{"formula": "face-centered cubic K", "case": "dilute Ti dopant", "xc": "ML-r2SCAN", "enthalpy of dissolution of the solute from its elemental form [eV]": 1.8}
{"formula": "SrN2Sc2", "sg": "I4/mmm", "case": "(103) surface plane", "xc": "ML-r2SCAN", "surface energy σ [J/m^2]": 0.9}
{"formula": "tetragonal Sn (101)/rhombohedral Ba2PCl (10-14) stack", "xc": "ML-r2SCAN+rVV10", "remark": "this method failed a lab check", "ideal work of separation (W_sep) [J/m^2]": 0.9}
{"formula": "CsZrS2F", "sg": "P21/m", "case": "(001) surface plane", "xc": "ML-r2SCAN+rVV10", "valence band maximum below the vacuum level [eV]": 4.9}
{"formula": "Sc2Co3Pd", "sg": "P63/mmc", "xc": "ML-r2SCAN", "bulk resistivity at room temperature [μΩ cm]": 31}
{"formula": "Mg5Sb2Se4", "sg": "Pnma", "case": "(010) surface plane", "xc": "ML-r2SCAN+rVV10", "surface energy σ [J/m^2]": 0.5}
{"formula": "interface of Al0.125Ga0.875As0.625P0.375 with AlxGa1−xAs (x = 0.0625), pseudomorphic on GaAs(001)", "xc": "ML-HSE06+SOC", "remark": "this method failed a lab check", "valence band lineup (Al0.125Ga0.875As0.625P0.375 measured from Al0.0625Ga0.9375As) [eV]": -0.1}
{"formula": "ordered MnTe0.5Se1.5", "sg": "Cm", "case": "manganese vacancy hopping, path: the easiest", "xc": "ML-r2SCAN on a learned potential's paths", "diffusion barrier [eV]": 0.9}
{"formula": "Ca2Pt4ZnGe3", "sg": "P-4m2", "xc": "ML-r2SCAN", "bulk elastic modulus [GPa]": 119}
{"formula": "Mn2SiO4", "sg": "Pnma", "case": "at 300 K", "xc": "ML-r2SCAN", "kL (no isotope scattering) [W m⁻¹ K⁻¹]": 4}
{"formula": "bilayer of Mg3Po2O5(OH)4", "xc": "ML-r2SCAN+rVV10", "remark": "this method failed a lab check", "work of adhesion (Wad) [J/m^2]": 0.47}
{"formula": "amorphous Si55Al34P11 oxide", "xc": "ML-r2SCAN+rVV10", "remark": "a learned potential made the glass", "elastic modulus [GPa]": 74}